# Values estimated by a neural network for known or invented materials (not calculations)

ML-HSEsol gives Cd2Be2TeSe3 (space group C2) an ε∞ of 6.32. ML-DFT (r2SCAN) predicts that lutetium pyrosilicate (space group No. 96) has an ion-clamped dielectric constant (r²SCAN) of 3.28.